Estimated by a model fitted to DFT

Co2MnAl(100) (Fm-3m)/BaSe(100) (Fm-3m) interface
functional: estimated r2SCAN+rVV10
remark: this method failed a lab check: work of separation
W_sep: 1.11 J/m^2

NbP(001) (I4_1md)/SnO2(100) (P4_2/mnm) interface
functional: estimated r2SCAN+rVV10
remark: this method failed a lab check: work of separation
W_sep: 3.61 J/m^2

Mg2PN3(100) (Cmc2_1)/BaNiO3(10-10) (P6_3/mmc) interface
functional: estimated r2SCAN+rVV10
W_sep: 1.17 J/m^2

TmTl(100) (Pm-3m)/B6O(01-12) (R-3m) interface
functional: estimated r2SCAN+rVV10
remark: this method failed a lab check: work of separation
W_sep: 3.86 J/m^2

Pt2Ge(10-11) (P-62m)/Au(100) (Fm-3m) interface
functional: estimated r2SCAN+rVV10
W_sep: 2.45 J/m^2

La(111) (Fm-3m)/CaBr2(010) (Pnnm) interface
functional: estimated r2SCAN+rVV10
remark: this method failed a lab check: work of separation
W_sep: 0.55 J/m^2

Pm-3m YbIn(110) on Fm-3m CaS(100)
functional: estimated r2SCAN+rVV10
remark: this method failed a lab check: work of separation
W_sep: 0.73 J/m^2

Ni2In3(10-10) (P-3m1)/HfRu(111) (Pm-3m) interface
functional: estimated r2SCAN+rVV10
W_sep: 3.77 J/m^2

Pt(001) on a N-terminated TaN(11−21) (ε-TaN structure) substrate
functional: estimated r2SCAN+rVV10
remark: this method has passed no lab check, and failed one on pairs that react
W_sep: 3.55 J/m^2

Pm-3n Nb3Au(111) on P-3m1 MgBr2(0001)
functional: estimated r2SCAN+rVV10
remark: this method failed a lab check: work of separation
W_sep: 0.51 J/m^2

FeNi3(110) (Pm-3m)/BiGaO3(100) (Pcca) interface
functional: estimated r2SCAN+rVV10
remark: this method failed a lab check: work of separation
W_sep: 1.7 J/m^2

TaS2(0001) (P6_3/mmc)/PbS(110) (Fm-3m) interface
functional: estimated r2SCAN+rVV10
remark: this method failed a lab check: work of separation
W_sep: 0.54 J/m^2

Zr(10-11) (P6_3/mmc)/Bi4Se3(0001) (R-3m) interface
functional: estimated r2SCAN+rVV10
W_sep: 3.05 J/m^2

Pm-3m NiAl(110) on P21/m HfS3(001)
functional: estimated r2SCAN+rVV10
remark: this method failed a lab check: work of separation
W_sep: 0.84 J/m^2

ThN(100) (Fm-3m)/InSe(0001) (P6_3/mmc) interface
functional: estimated r2SCAN+rVV10
remark: this method failed a lab check: work of separation
W_sep: 1.29 J/m^2

Fm-3m VN(100) on I4mm Pb2ZrTiO6(110) [perovskite (100)]
functional: estimated r2SCAN+rVV10
remark: this method failed a lab check: work of separation
W_sep: 2.42 J/m^2

FeB(210) (Pnma)/CaSe(100) (Fm-3m) interface
functional: estimated r2SCAN+rVV10
remark: this method failed a lab check: work of separation
W_sep: 1.05 J/m^2

TmAu(110) (Pm-3m)/GeO2(10-11) (P3_121) interface
functional: estimated r2SCAN+rVV10
remark: this method failed a lab check: work of separation
W_sep: 3.02 J/m^2

TaS2(0001) (P6_3/mmc)/Cs2PtC2(10-10) (P-3m1) interface
functional: estimated r2SCAN+rVV10
remark: this method failed a lab check: work of separation
W_sep: 0.67 J/m^2

NaI(100) (Fm-3m)/Sc2O3(100) (Ia-3) interface
functional: estimated r2SCAN+rVV10
W_sep: 0.6 J/m^2

Pnma SrZrO3(001) on P-43m Cu3NbSe4(110)
functional: estimated r2SCAN+rVV10
W_sep: 0.93 J/m^2

Fm-3m Co2FeAl(111) on Fm-3m Au(111)
functional: estimated r2SCAN+rVV10
W_sep: 3.13 J/m^2

R-3m PtCoO2(01-12) on Fm-3m Co(100)
functional: estimated r2SCAN+rVV10
W_sep: 3.22 J/m^2

Pt(001) on a Mo-terminated Mo3Si(001) (A15 type) substrate
functional: estimated r2SCAN+rVV10
remark: this method has passed no lab check, and failed one on pairs that react
W_sep: 5.08 J/m^2